Surrogate-model predictions for possibly hypothetical materials (not calculations)

crystal  theory  remark  work of separation per unit area [J/m2]
I4/mmm In(101)/R3̄m BaGeF₆(011̄2) interface  ML-r2SCAN+rVV10  this method failed a lab check  0.25